| crystal | symmetry | theory | result |
|---|---|---|---|
| monoclinic V$_2$Zr$_3$TiC$_6$ | C2/m, #12 | ML-r2SCAN meta-GGA | interband contribution to ε$_2$ at 0.75 eV 21.4 |
| tetragonal Ca$_2$ZnCu$_3$As$_4$ | P$\bar{4}$m2, #115 | ML-r2SCAN meta-GGA | optical reflectivity R at 450 nm 45.5 % |
| monoclinic BeSiP$_2$ | C2/c, #15 | ML-r2SCAN meta-GGA | splitting of the top two valence bands 0.002 eV |
| tetragonal Sr$_2$Pd$_3$Zn$_4$Al | P$\bar{4}$m2, #115 | ML-r2SCAN meta-GGA | quasi-static Q$_{LSPR}$ (−ε$_1$/ε$_2$) at 633 nm 1.06 |
| tetragonal SrMgZrAu$_4$ | I4/mmm, #139 | ML-r2SCAN meta-GGA | Debye characteristic temperature 198 K |
| orthorhombic Fe$_2$CoRuP$_2$ | Pmc2$_1$, #26 | ML-r2SCAN meta-GGA | unscreened plasma energy (minimum over polarisation directions) 1.71 eV |
| monoclinic Yb$_3$GdFe$_{12}$O$_{12}$F$_{12}$ | P2$_1$/c, #14 | ML-r2SCAN+U | specific heat at constant volume at 298 K 0.481 J/(g K) |
| orthorhombic Ti$_{18}$In$_8$Ag | Pnma, #62 | ML-r2SCAN meta-GGA | cohesive energy of the solid 4.10 eV per atom |
| CaIn5 | Immm | ML-r2SCAN meta-GGA | ρλ 12.7 ×10⁻¹⁶ Ω m² |
| AgCuRuScY3 | P4mm, tetragonal | ML-r2SCAN meta-GGA | 33 component of the elastic stiffness tensor in Voigt notation 116 GPa |
| triclinic RaH$_2$SiP$_4$O$_{14}$ | P$\bar{1}$, #2 | ML-r2SCAN meta-GGA | ⟨ω$_{ph}$⟩ 640 cm-1 |
| orthorhombic Sb$_2$BiS | Pbcm, #57 | ML-r2SCAN+rVV10 | interband contribution to ε$_2$ at 0.5 eV 53 |